Machine-learning estimates, not calculations

* anatase (titania), Cu_Ti-H_i: estimated hybrid DFT (HSE06) binding energy (Cu_Ti^0 + H_i^+ ⇌ (Cu_Ti–H_i)^+, > 0 is attractive) 0.39 eV
* wurtzite BeO (P63mc), Ga on Be's site next to Y on Be's site: ML-hybrid DFT (HSE06) (remark: shallow levels aren't counted) transition level ε(2-/0) measured from the VBM 8.07 eV